Estimated by a model fitted to DFT

Task: estimate the surrogate r²SCAN+rVV10 result for a LaMg3 (110)/Li (110) junction.
Answer: work of separation 1.28 J/m²

Task: estimate the surrogate r²SCAN+rVV10 result for a Ti3B4 (001)/MnPt (110) junction.
Answer: work of separation 3.63 J/m²

Q: What does surrogate r²SCAN+rVV10 give for a body-centered cubic W (110)/CaNb2O6 (010) junction (remark: this method failed a lab check: work of separation)?
A: The work of separation is 1.86 J/m².

Q: What does surrogate r²SCAN+rVV10 give for F-43m AlAs(110) on Fm-3m CeO2(110)?
A: The work of separation is 1.96 J/m².

Q: What does surrogate r²SCAN+rVV10 give for a SrMg (111)/InP (110) junction (remark: this method failed a lab check: work of separation)?
A: The work of separation is 1.51 J/m².

Task: estimate the surrogate r²SCAN+rVV10 result for Mo(110) on VC(001) (rock salt structure) (remark: this method has passed no lab check, and failed one on pairs that react).
Answer: work of separation 4.14 J/m²

Q: What does surrogate r²SCAN+rVV10 give for LiCl (110) with an In (101) overlayer (remark: this method failed a lab check: a work of adhesion's change between two substrates)?
A: The work of separation is 0.31 J/m².

Task: estimate the surrogate r²SCAN+rVV10 result for an YIr2 (100)/NaMgF3 (010) junction (remark: this method failed a lab check: work of separation).
Answer: work of separation 1.26 J/m²

Q: What does surrogate r²SCAN+rVV10 give for an InBi (102)/Al (100) junction?
A: The work of separation is 0.8 J/m².

Q: What does surrogate r²SCAN+rVV10 give for a PrHg (100)/Sr2Nb2O7 (010) junction (remark: this method failed a lab check: work of separation)?
A: The work of separation is 1.72 J/m².

Q: What does surrogate r²SCAN+rVV10 give for an In (001)/Pt (100) junction?
A: The work of separation is 3.82 J/m².

Q: What does surrogate r²SCAN+rVV10 give for a Li2CN2 (101)/RhF3 (01-12) junction?
A: The work of separation is 1.37 J/m².

Q: What does surrogate r²SCAN+rVV10 give for a Pt (111)/ThSe (100) junction?
A: The work of separation is 3.83 J/m².

Task: estimate the surrogate r²SCAN+rVV10 result for a Ti4O5 (101)/NaHF2 (01-12) junction (remark: this method failed a lab check: work of separation).
Answer: work of separation 1.14 J/m²

Q: What does surrogate r²SCAN+rVV10 give for a TiP2S6 (100)/ZnO (11-20) junction?
A: The work of separation is 0.4 J/m².

Task: estimate the surrogate r²SCAN+rVV10 result for an Ir (110)/Pd (111) junction.
Answer: work of separation 4.44 J/m²

Q: What does surrogate r²SCAN+rVV10 give for a cubic TaN (100)/BaAg2 (112) junction?
A: The work of separation is 1.1 J/m².

Task: estimate the surrogate r²SCAN+rVV10 result for a Ge (110)/Li2CN2 (101) junction.
Answer: work of separation 0.53 J/m²

Q: What does surrogate r²SCAN+rVV10 give for I4/mmm Mn2Au(110) on P63/mmc PdTe(10-10)?
A: The work of separation is 1.55 J/m².

Q: What does surrogate r²SCAN+rVV10 give for V-terminated V3Si (111) with a Ni (111) overlayer (remark: this method has passed no lab check, and failed one on pairs that react)?
A: The work of separation is 4.45 J/m².

Task: estimate the surrogate r²SCAN+rVV10 result for a Fe (100)/Cu3Sn (001) junction.
Answer: work of separation 2.84 J/m²

Q: What does surrogate r²SCAN+rVV10 give for a CaZnF4 (001)/NaMgF3 (010) junction?
A: The work of separation is 1.31 J/m².

Task: estimate the surrogate r²SCAN+rVV10 result for a ScGe2 (010)/SrPd5 (10-10) junction.
Answer: work of separation 3.54 J/m²

Q: What does surrogate r²SCAN+rVV10 give for a LiO (0001)/PtF4 (100) junction?
A: The work of separation is 1.72 J/m².